ML estimates (not simulated directly)

ML-DFT-r2SCAN predicts that Al3Sr on a-HfO2, with 4.5 O/nm² at the interface (remark: a learned potential made the glass) has an unrelaxed work of separation of 2.69 J/m^2.
ML-DFT-r2SCAN predicts that crystalline Sc3Hf on amorphous ZrO2 with 7 O/nm² between them (remark: a learned potential made the glass) has an unrelaxed work of separation of 3.92 J/m^2.
ML-DFT-r2SCAN gives crystalline MoWC2 on a-Al2O3 (remark: a learned potential made the glass) an unrelaxed work of separation of 0.96 J/m^2.
ML-DFT-r2SCAN gives Ti3Mo on a-Al2O3 (remark: a learned potential made the glass) an unrelaxed work of separation of 3.70 J/m^2.
ML-DFT-r2SCAN predicts that Ti3Nb on a-HfO2 (remark: a learned potential made the glass) has an unrelaxed work of separation of 4.01 J/m^2.
ML-DFT-r2SCAN gives GaV on a-ZrO2 (remark: a learned potential made the glass) an unrelaxed work of separation of 1.13 J/m^2.
ML-DFT-r2SCAN gives Ag3Zr on a-Al2O3 (remark: a learned potential made the glass) an unrelaxed work of separation of 0.94 J/m^2.
ML-DFT-r2SCAN gives crystalline TaCaN2 on a-HfO2, with 4.5 O/nm² at the interface (remark: a learned potential made the glass) an unrelaxed work of separation of 4.16 J/m^2.
ML-DFT-r2SCAN predicts that crystalline TaSi on a-HfO2 (remark: a learned potential made the glass) has an unrelaxed work of separation of 2.06 J/m^2.
ML-DFT-r2SCAN gives crystalline WHfC2 on a-HfO2 (remark: a learned potential made the glass) an unrelaxed work of separation of 2.07 J/m^2.
ML-DFT-r2SCAN predicts that Sb3Si on a-ZrO2, with 7 O/nm² at the interface (remark: a learned potential made the glass) has an unrelaxed work of separation of 2.61 J/m^2.
ML-DFT-r2SCAN gives TiSi on a-HfO2 (remark: a learned potential made the glass) an unrelaxed work of separation of 2.34 J/m^2.